Estimates for ideal, clean interfaces

Pd2Si(0001) (P-62m) on an YScO3(110) (Pnma) substrate
functional: ML-predicted r2SCAN+rVV10
remark: this method failed a lab check: work of separation
separation work: 1.3 J/m²

LuS(100) (Fm-3m) on a LiCl(100) (Fm-3m) substrate
functional: ML-predicted r2SCAN+rVV10
remark: this method failed a lab check: work of separation
separation work: 0.8 J/m²

Pm-3m TaIr3(100) on C2/m CoGe(001)
functional: ML-predicted r2SCAN+rVV10
separation work: 4.8 J/m²

IrSi(010) (Pnma) on a HfSe2(0001) (P-3m1) substrate
functional: ML-predicted r2SCAN+rVV10
remark: this method failed a lab check: work of separation
separation work: 0.8 J/m²

Cd(0001) (P63/mmc) on a Ca2Ge(011) (Pnma) substrate
functional: ML-predicted r2SCAN+rVV10
remark: this method failed a lab check: work of separation
separation work: 1.1 J/m²

CaSnO3(001) (Pnma) on a BaB2Se6(001) (Cmce) substrate
functional: ML-predicted r2SCAN+rVV10
separation work: 0.5 J/m²

PtIn2(111) (Fm-3m) on an YP(100) (Fm-3m) substrate
functional: ML-predicted r2SCAN+rVV10
separation work: 1.2 J/m²

film of Au(111) on Ti-ended Ti5Si3(0001) (Mn5Si3 structure)
functional: ML-predicted r2SCAN+rVV10
remark: this method has passed no lab check, and failed one on pairs that react
ideal work of separation (W_sep): 3.3 J/m²

film of Ru(0001) on TiO2(100) (rutile structure)
functional: ML-predicted r2SCAN+rVV10
remark: this method failed a lab check: a work of adhesion's change between two substrates
ideal work of separation (W_sep): 1.3 J/m²

TlBiS2(0001) (R-3m) on a Li2Te(111) (Fm-3m) substrate
functional: ML-predicted r2SCAN+rVV10
separation work: 0.2 J/m²

TaB(001) (Cmcm) on a MgCu2(111) (Fd-3m) substrate
functional: ML-predicted r2SCAN+rVV10
separation work: 3.9 J/m²

film of Cu3Au(111) on Ti-ended PbTiO3(100) (tetragonal perovskite structure)
functional: ML-predicted r2SCAN+rVV10
remark: this method failed a lab check: a work of adhesion's change between two substrates
ideal work of separation (W_sep): 1 J/m²

P-3m1 CaCd2Sb2(10-11) on Pbca ZnAs(001)
functional: ML-predicted r2SCAN+rVV10
separation work: 0.8 J/m²

Na(111) (Im-3m) on a LiZn(111) (Fd-3m) substrate
functional: ML-predicted r2SCAN+rVV10
separation work: 0.7 J/m²

ThSe(100) (Fm-3m) on an InSe(0001) (R3m) substrate
functional: ML-predicted r2SCAN+rVV10
remark: this method failed a lab check: work of separation
separation work: 0.4 J/m²

HgCdTe2(112) (P-4m2) [zincblende (110)] on a Li3N(11-20) (P6/mmm) substrate
functional: ML-predicted r2SCAN+rVV10
separation work: 1.4 J/m²

P-4m2 AlGaAs2(100) [zincblende (110)] on Fm-3m AgCl(100)
functional: ML-predicted r2SCAN+rVV10
separation work: 1.1 J/m²

Pnnm CuSe2(010) on P-3m1 CaZn2As2(0001)
functional: ML-predicted r2SCAN+rVV10
remark: this method failed a lab check: work of separation
separation work: 0.6 J/m²

YB6(110) (Pm-3m) on a TaIr3(100) (Pm-3m) substrate
functional: ML-predicted r2SCAN+rVV10
separation work: 4.4 J/m²

Pd4Se(100) (P-421c) on a CaTiO3(001) (Pnma) substrate
functional: ML-predicted r2SCAN+rVV10
remark: this method failed a lab check: work of separation
separation work: 1.2 J/m²

NdTe(100) (Fm-3m) on a SnTe(100) (Fm-3m) substrate
functional: ML-predicted r2SCAN+rVV10
remark: this method failed a lab check: work of separation
separation work: 1 J/m²

HfB12(111) (Fm-3m) on a Cu3Au(111) (Pm-3m) substrate
functional: ML-predicted r2SCAN+rVV10
separation work: 3.8 J/m²

MgCu2(111) (Fd-3m) on a Sc2C(0001) (P-3m1) substrate
functional: ML-predicted r2SCAN+rVV10
separation work: 3.1 J/m²

ZnTe(100) (F-43m) on a BaO(100) (Fm-3m) substrate
functional: ML-predicted r2SCAN+rVV10
separation work: 0.7 J/m²

LaCuO3(10-14) (R-3c) on a TlF(100) (Pbcm) substrate
functional: ML-predicted r2SCAN+rVV10
remark: this method failed a lab check: work of separation
separation work: 0.5 J/m²

Hf3AlN(010) (Cmcm) on a La(0001) (P63/mmc) substrate
functional: ML-predicted r2SCAN+rVV10
separation work: 2.5 J/m²

ThP(100) (Fm-3m) on a NdB6(111) (Pm-3m) substrate
functional: ML-predicted r2SCAN+rVV10
separation work: 1.4 J/m²

Os(0001) on MgF2(110) (rutile structure)
functional: ML-predicted r2SCAN+rVV10
remark: this method failed a lab check: a work of adhesion's change between two substrates
ideal work of separation (W_sep): 0.7 J/m²

Li3P(10-10) (P63/mmc) on a Li2CeP2(10-11) (P-3m1) substrate
functional: ML-predicted r2SCAN+rVV10
separation work: 0.9 J/m²

Co2AlSi2(0001) (P-3m1) on a Sr(10-11) (P63/mmc) substrate
functional: ML-predicted r2SCAN+rVV10
separation work: 2.3 J/m²

Im-3m Cr(110) on P-3m1 ThCu2P2(0001)
functional: ML-predicted r2SCAN+rVV10
remark: this method failed a lab check: work of separation
separation work: 2.8 J/m²

I-42d MgSiAs2(100) on Pnnm RuP2(010)
functional: ML-predicted r2SCAN+rVV10
separation work: 1.7 J/m²